Estimated by a model fitted to DFT

| Formula | System | Method | Remark | +3/+2 transition level relative to the CBM (downward) [eV] |
|---|---|---|---|---|
| α-Al2O3 | nearest-neighbor pair of a Cu interstitial and a Cl_O substitution | estimated HSE06 | shallow levels aren't counted | 5.82 |